ML-r²SCAN+rVV10 predicts that KI (100) on Ti3SiO8 (001) [I-42m] has a shortest nearest-neighbour distance across the interface of 2.73 Å.